CuZnAl (Imm2), (031) surface
functional: ML-DFT (r2SCAN)
WF: 4.38 eV

Sr2TaN3 (C2/c), Sm substitutional on Sr, defect formation energy minimized over growth conditions
functional: ML-r²SCAN with HSE06 band edges
remark: further charges may be stable
formation energy ΔE_f with the Fermi level at the center of the bandgap: -0.50 eV

Cr3Ru on amorphous SiO2
functional: ML-DFT (r2SCAN)
remark: a learned potential made the glass
unrelaxed W_sep: 1.46 J/m^2

interface of Al0.375Ga0.625P0.5Sb0.5 with InAs1−xPx (x = 0.875) grown on InAs0.25P0.75(001)
functional: ML-HSE06 + spin-orbit coupling
remark: this method failed a lab check
CBO (InAs0.125P0.875 relative to Al0.375Ga0.625P0.5Sb0.5): -0.50 eV